# Machine-learning estimates for known or invented materials (not simulated directly)

With ML-r2SCAN+rVV10, we obtain for CuI(110) (F-43m) deposited on RuAl(110) (Pm-3m) (remark: this method failed a lab check) an ideal work of separation (W_sep) of 1.6 J m-2.